# Estimates from a network trained on simulations for real and hypothetical materials

Task: estimate the ML-r²SCAN result for Ru₂P deposited on β-Ga₂O₃ (100).
Answer: specific interface energy γi 1.72 J m-2

Task: estimate the ML-r²SCAN result for Ni deposited on N-terminated diamond (111).
Answer: specific interface energy γi 4.66 J m-2

Task: estimate the ML-r²SCAN result for Y3Si5 on CdTe(110).
Answer: specific interface energy γi -0.09 J m-2

Q: What does ML-r²SCAN give for Nb on N-terminated diamond(001)?
A: The specific interface energy γi is 1.66 J m-2.